non-crystalline arsenic-tellurium-selenium-sulfur (28 at.% As, 22 at.% Te, 33 at.% Se and 17 at.% S)
functional: ML-r2SCAN with HSE06's shift
remark: a learned potential made the glass; this method failed a lab check
predicted Tauc gap: 1.2 eV

non-crystalline indium-germanium-arsenic-selenium (7 at.% In, 32 at.% Ge, 19 at.% As and 42 at.% Se)
functional: ML-r2SCAN with HSE06's shift
remark: a learned potential made the glass; this method failed a lab check
predicted Tauc gap: 0.9 eV